{"compound": "tetragonal calcium tungstate", "system": "(001) facet", "method": "an ML model of the study of adsorption in HSE06 (starting from r2SCAN's structures)", "adsorption energy of S by HSE06 [eV]": 1.53}
{"compound": "PtSn2 on 6H-SiC(0001)", "method": "ML-r2SCAN with HSE06 band edges", "remark": "this method failed a lab check", "electron barrier [eV]": 1.28}
{"compound": "ordered Mg0.75Cd0.25Te", "space_group": "#115", "method": "ML-r2SCAN+rVV10", "remark": "without LO-TO splitting", "highest zone-center phonon frequency [cm⁻¹]": 282}
{"compound": "Cs2NaS4V", "space_group": "#70", "method": "ML-DD-RSH-CAM with spin-orbit coupling", "estimated band gap [eV]": 4.03}